{"formula": "WTiO4", "sg": "#119", "xc": "ML-r2SCAN+U", "conduction-band effective mass parallel to the ab plane [mₑ]": 0.75}